# Values estimated by a neural network for real and hypothetical materials (not simulated directly)

a-LaAlGeNbOx (La:Al:Ge:Nb = 46:23:20:11) by ML-r2SCAN (remark: a learned potential made the glass) => E_form -3.18 eV per atom
a-SiYLaTiOx (Si:Y:La:Ti = 64:20:8:8) by ML-r2SCAN (remark: a learned potential made the glass) => E_form -3.17 eV per atom
a-Sb–Te–Se (30 at.% Sb, 43 at.% Te and 27 at.% Se) by ML-r2SCAN+D3 (remark: a learned potential made the glass) => E_form -0.05 eV per atom
a-TeLaTaOx (Te:La:Ta = 75:14:11) by ML-r2SCAN (remark: a learned potential made the glass) => E_form -1.89 eV per atom
amorphous Si76Y13Al11 oxide by ML-r2SCAN (remark: a learned potential made the glass) => E_form -3.04 eV per atom
a-Si-Ti-O (cation ratio Si:Ti = 97:3) by ML-r2SCAN (remark: a learned potential made the glass) => E_form -2.92 eV per atom
a-Si-Ti-O-N (cation ratio Si:Ti = 90:10, N/(N+O) = 0.12) by ML-r2SCAN (remark: a learned potential made the glass) => E_form -2.66 eV per atom
amorphous Sc49As26Al25 oxide by ML-r2SCAN (remark: a learned potential made the glass) => E_form -3.04 eV per atom
amorphous Si43Y31Al26 oxide by ML-r2SCAN (remark: a learned potential made the glass) => E_form -3.26 eV per atom
a-LaSiAlOx (La:Si:Al = 63:19:18) by ML-r2SCAN (remark: a learned potential made the glass) => E_form -3.47 eV per atom
amorphous aluminum silicon yttrium oxide (Si/(Al+Si+Y) = 0.12, Y/(Al+Si+Y) = 0.06) by ML-r2SCAN (remark: a learned potential made the glass) => E_form -3.14 eV per atom
a-AlTaSiOx (Al:Ta:Si = 44:31:25) by ML-r2SCAN (remark: a learned potential made the glass) => E_form -3.00 eV per atom
a-Ga–As–Sb–Se (32 at.% Ga, 37 at.% As, 4 at.% Sb and 27 at.% Se) by ML-r2SCAN+D3 (remark: a learned potential made the glass) => E_form -0.32 eV per atom
a-SiAlYOx (Si:Al:Y = 55:33:12) by ML-r2SCAN (remark: a learned potential made the glass) => E_form -3.08 eV per atom
amorphous Si64Ta23Al13 oxide by ML-r2SCAN (remark: a learned potential made the glass) => E_form -2.93 eV per atom
amorphous Sc67Si33 oxynitride with 20% N by ML-r2SCAN (remark: a learned potential made the glass) => E_form -2.98 eV per atom
a-Si–As–Sb–Te–Se (8 at.% Si, 14 at.% As, 7 at.% Sb, 59 at.% Te and 12 at.% Se) by ML-r2SCAN+D3 (remark: a learned potential made the glass) => E_form 0.03 eV per atom
a-Si-Al-Sc-O-N (cation ratio Si:Al:Sc = 66:29:5, N/(N+O) = 0.24) by ML-r2SCAN (remark: a learned potential made the glass) => E_form -2.49 eV per atom
a-LaAlSiOx (La:Al:Si = 48:41:11) by ML-r2SCAN (remark: a learned potential made the glass) => E_form -3.41 eV per atom
amorphous aluminum silicon oxide (Si/(Al+Si) = 0.19) by ML-r2SCAN (remark: a learned potential made the glass) => E_form -3.07 eV per atom
a-Si–Te–Se (19 at.% Si, 20 at.% Te and 61 at.% Se) by ML-r2SCAN+D3 (remark: a learned potential made the glass) => E_form -0.19 eV per atom
a-As–Sb–Te–Se (19 at.% As, 3 at.% Sb, 30 at.% Te and 48 at.% Se) by ML-r2SCAN+D3 (remark: a learned potential made the glass) => E_form 0.04 eV per atom
amorphous silicon aluminum titanium oxide (Ti/(Si+Al+Ti) = 0.07, Al/(Si+Al+Ti) = 0.06) by ML-r2SCAN (remark: a learned potential made the glass) => E_form -2.94 eV per atom
amorphous Sb oxynitride with 23% N by ML-r2SCAN (remark: a learned potential made the glass) => E_form -1.33 eV per atom